Surrogate-model predictions

tetragonal BaSe₃(100)/cubic BaF₂(111) junction / surrogate r2SCAN+rVV10 / interfacial work of separation 0.51 J/m^2
Fm-3m LiI(100) on R-3 Ba2BiSbO6(10-14) / surrogate r2SCAN+rVV10 / interfacial work of separation 0.68 J/m^2